Crystal  Symmetry  Case  Theory  Solution energy E_sol (elemental solute reference) [eV]
Ca  P6₃/mmc, No. 194  dilute limit of Mn doping  ML-DFT-r2SCAN  0.7